Estimates for ideal, clean interfaces

At the surrogate r2SCAN+rVV10 level, I4/mmm ZrAl3(001) on Fm-3m Co2MnSi(111) shows an ideal work of separation of 4.01 J/m².
According to surrogate r2SCAN+rVV10, the Ca (111)/ZnTiO₃ (0001) (ilmenite structure) interface (remark: this method failed a lab check: a work of adhesion's change between two substrates) has an ideal work of separation of 2.2 J/m².
According to surrogate r2SCAN+rVV10, Fm-3m Rh(110) on Fd-3m NdMg2(111) has an ideal work of separation of 4.28 J/m².
According to surrogate r2SCAN+rVV10, hexagonal SrIn₂P₂ (0001) covered by rhombohedral Ni₃Se₂ (10-11) (remark: this method failed a lab check: work of separation) has an ideal work of separation of 1.33 J/m².
According to surrogate r2SCAN+rVV10, Pnma Ca3AsN(110) on Fm-3m Rb2PtCl6(111) has an ideal work of separation of 1.21 J/m².
According to surrogate r2SCAN+rVV10, ζ-Fe2N-type W₂C (010) covered by CsCl-type ErMg (111) has an ideal work of separation of 4.16 J/m².
At the surrogate r2SCAN+rVV10 level, hexagonal Ru (0001) covered by NaCl-type InTe (100) shows an ideal work of separation of 2.1 J/m².
According to surrogate r2SCAN+rVV10, face-centered cubic Rh (100) covered by hexagonal Ru (10-10) has an ideal work of separation of 5.6 J/m².
At the surrogate r2SCAN+rVV10 level, hexagonal Nb₅N₆ (0001) covered by face-centered cubic Au (111) shows an ideal work of separation of 2.43 J/m².
At the surrogate r2SCAN+rVV10 level, I4/mcm Hf2Si(101) on Pnma NiGe(101) shows an ideal work of separation of 3.79 J/m².
According to surrogate r2SCAN+rVV10, tetragonal TaP (103) covered by monoclinic Ni₃Sn₄ (100) has an ideal work of separation of 2.51 J/m².
According to surrogate r2SCAN+rVV10, trigonal SrMg₂Sb₂ (10-11) covered by cubic C (100) has an ideal work of separation of 1.42 J/m².